Machine-learning estimates for materials that may not exist (not simulated directly):

[ML-r2SCAN+rVV10] Rb4AgPa3Se8 (space group R-3m): estimated electronic band gap E_g with SOC included = 0.0 eV
[ML-HSE06] Na3Ba2NbO6 (space group Fddd): estimated electronic band gap E_g with SOC included = 4.6 eV
[ML-HSE06] PbSbO2I (space group Cmcm): estimated electronic band gap E_g with SOC included = 2.3 eV
[ML-r2SCAN] Sc6Bi2N (space group P-62m): estimated electronic band gap E_g with SOC included = 0.0 eV
[ML-HSE06] AgSn2AsSe6 (space group C2/c): estimated electronic band gap E_g with SOC included = 0.7 eV
[ML-HSE06] ordered GaTe0.5S0.5 (space group P-3m1): estimated electronic band gap E_g with SOC included = 1.2 eV
[ML-HSE06] Sr2SnAs2 (space group P2_1/c): estimated electronic band gap E_g with SOC included = 0.9 eV
[ML-HSE06] B3S3Cl3 (space group P42/n): estimated electronic band gap E_g with SOC included = 4.6 eV
[ML-r2SCAN+rVV10] PdPtBr6 (space group P-31m): estimated electronic band gap E_g with SOC included = 0.9 eV
[ML-r2SCAN] La2NiGa7 (space group I4_1md): estimated electronic band gap E_g with SOC included = 0.0 eV
[ML-r2SCAN+U+rVV10] TlYb7In16Cl8 (space group Cm): estimated electronic band gap E_g with SOC included = 0.0 eV
[ML-r2SCAN] LaIr3HfB (space group P6/mmm): estimated electronic band gap E_g with SOC included = 0.0 eV
[ML-HSE06] Ca4In3BiO10 (space group P1): estimated electronic band gap E_g with SOC included = 3.0 eV
[ML-r2SCAN+rVV10] C2H12Cl6N6Sn (space group P-1): estimated electronic band gap E_g with SOC included = 3.5 eV
[ML-HSE06] Li4BiAlO6 (space group C2): estimated electronic band gap E_g with SOC included = 3.9 eV
[ML-r2SCAN+rVV10] CaEu2Sb2 (space group P4/mbm): estimated electronic band gap E_g with SOC included = 0.0 eV